ML estimates for real and hypothetical materials (not first-principles results)

ML-DFT-r2SCAN run on Hf9AlSi4 (space group Fmmm) finished: ΔE_f = -0.66 eV atom⁻¹
ML-DFT-r2SCAN run on Ti6Nb3Pd (space group P21/m) finished: ΔE_f = -0.08 eV atom⁻¹
ML-DFT-r2SCAN run on Mg9PtPd2Au6 (space group P-31m) finished: ΔE_f = -0.65 eV atom⁻¹
ML-rev-vdW-DF2 run on Ga3TeAsSe3 (space group I4/m) finished: ΔE_f = -0.38 eV atom⁻¹
ML-DFT-r2SCAN run on KBaNbMoO6 (space group Fddd) finished: ΔE_f = -2.72 eV atom⁻¹
ML-r2SCAN+rVV10 run on YAlSe2 (space group P63/mmc) finished: ΔE_f = -1.34 eV atom⁻¹
ML-DFT-r2SCAN run on DyScB4 (space group I-4m2) finished: ΔE_f = -0.71 eV atom⁻¹
ML-r2SCAN+U run on Y18FeMo5O36 (space group P-3) finished: ΔE_f = -3.44 eV atom⁻¹
ML-DFT-r2SCAN run on RbO2 (space group C2/m) finished: ΔE_f = -0.93 eV atom⁻¹
ML-r2SCAN+rVV10 run on NaBrCl2 (space group P21/c) finished: ΔE_f = -1.08 eV atom⁻¹
ML-DFT-r2SCAN run on LaSc4Rh3K (space group P4/nmm) finished: ΔE_f = -0.64 eV atom⁻¹
ML-DFT-r2SCAN run on Ba3ZrInCu7Se9 (space group Pnma) finished: ΔE_f = -1.04 eV atom⁻¹
ML-r2SCAN0 run on Sr2VSbO6 (space group Cmc21) finished: ΔE_f = -2.70 eV atom⁻¹
ML-DFT-r2SCAN run on Ca2Ga2Bi (space group P4/mbm) finished: ΔE_f = -0.57 eV atom⁻¹
ML-DFT-r2SCAN run on Ca5Mg5Al2Pd12 (space group P31m) finished: ΔE_f = -0.69 eV atom⁻¹
ML-DFT-r2SCAN run on Hf10V4Si8SbTe (space group Pmm2) finished: ΔE_f = -0.76 eV atom⁻¹
ML-r2SCANh run on CaSc2As2 (space group Pmma) finished: ΔE_f = -1.31 eV atom⁻¹
ML-r2SCAN+U run on SrCoCuNiO6 (space group Cc) finished: ΔE_f = -1.33 eV atom⁻¹
ML-DFT-r2SCAN run on Mg3Y4In4 (space group Immm) finished: ΔE_f = -0.45 eV atom⁻¹
ML-DFT-r2SCAN run on CrMn2C (space group P21/m) finished: ΔE_f = 0.03 eV atom⁻¹
ML-DFT-r2SCAN run on Sc3AgAl3Sn2 (space group P-62m) finished: ΔE_f = -0.47 eV atom⁻¹
ML-DFT-r2SCAN run on KRb2Mg3F9 (space group I-4m2) finished: ΔE_f = -3.56 eV atom⁻¹
ML-r2SCAN+U run on Cu2MgNb2O8 (space group C2/m) finished: ΔE_f = -2.28 eV atom⁻¹
ML-r2SCAN+rVV10 run on K4Ra2Al5Se11 (space group C2/c) finished: ΔE_f = -1.46 eV atom⁻¹